Surrogate-model predictions

## diamond-cubic germanium, germanium-vacancy-assisted migration of germanium-site selenium, q=0
surrogate HSE06 results
migration barrier: 1.55 eV

## 4H-silicon carbide, diffusion of interstitial indium, q=+3
ML-predicted r²SCAN results
migration barrier: 2.14 eV

## bulk 2H-tungsten diselenide, diffusion of interstitial bromine, q=+1
estimated r²SCAN results
migration barrier: 0.85 eV

## Si3N4 in P63/m, Mn migration by the interstitial mechanism, β-phase, charge +3
ML-HSE06 results
migration barrier: 0.27 eV

## diamond-cubic carbon, carbon-vacancy-assisted migration of carbon-site lanthanum, q=-1
surrogate HSE06 results
migration barrier: 9.55 eV

## rhombohedral lanthanum aluminum oxide, diffusion of interstitial cobalt, q=0
estimated r²SCAN results
migration barrier: 1.49 eV

## hexagonal lanthanum(III) oxide, lanthanum-vacancy-assisted migration of lanthanum-site tantalum, q=-1
ML-estimated HSE06 results
migration barrier: 2.05 eV

## CdTe in F-43m, Cr migration by the interstitial mechanism, zinc-blende, charge +3
ML-r²SCAN results
migration barrier: 0.98 eV

## θ-aluminium oxide, diffusion of interstitial chromium, q=+1
ML-predicted r²SCAN results
migration barrier: 0.43 eV

## TiO2 in I41/amd, Ru migration by the interstitial mechanism, anatase, charge +3
estimated r²SCAN results
migration barrier: 1.42 eV

## zinc-blende ZnTe, diffusion of interstitial tantalum, q=+2
estimated r²SCAN results
migration barrier: 1.17 eV

## HfO2 in P21/c, Fe migration by the interstitial mechanism, monoclinic, charge 0
ML-predicted r²SCAN results
migration barrier: 2.32 eV

## bixbyite scandium(III) oxide, scandium-vacancy-assisted migration of scandium-site manganese, q=-2
surrogate HSE06 results
migration barrier: 2.52 eV

## HfZrO4 in Pc, Fe migration by the interstitial mechanism, ordered ferroelectric, charge +1
ML-HSE06 results
migration barrier: 1.95 eV

## zinc-blende aluminum arsenide, diffusion of interstitial germanium, q=+2
estimated r²SCAN results
migration barrier: 1.32 eV

## CaF2 in Fm-3m, Sb migration by the interstitial mechanism, fluorite-type, charge -1
estimated r²SCAN results
migration barrier: 0.7 eV

## diamond-cubic silicon, silicon-vacancy-assisted migration of silicon-site ruthenium, q=+2
ML-HSE06 results
migration barrier: 1.82 eV

## zinc-blende gallium(III) phosphide, diffusion of interstitial nitrogen, q=-2
ML-r²SCAN results
migration barrier: 1.31 eV

## zinc-blende ZnSe, diffusion of interstitial iodine, q=+3
surrogate HSE06 results
migration barrier: 1.17 eV

## zircon-type ZrSiO4, oxygen-vacancy-assisted migration of oxygen-site sulfur, q=0
estimated HSE06 results
migration barrier: 4.14 eV

## Ta in Im-3m, Mg migration by the vacancy mechanism, bcc, on Ta's site, paired with a vacancy of Ta
estimated r²SCAN results
migration barrier: 0.8 eV

## ordered crystalline IGZO, diffusion of interstitial iron, q=0
surrogate r²SCAN results
migration barrier: 0.51 eV

## tetragonal strontium titanium oxide, diffusion of interstitial fluorine, q=-1
ML-estimated HSE06 results
migration barrier: 0.94 eV

## fluorite-type nickel disilicide, diffusion of interstitial hydrogen
ML-r²SCAN results
migration barrier: 0.59 eV